Estimated by a model fitted to DFT

At the ML-predicted r2SCAN+rVV10 level, P6/mmm LaZn5(10-10) on Pm-3m SrZrO3(100) (remark: this method failed a lab check: work of separation) shows a work of separation per unit area of 1.7 J/m².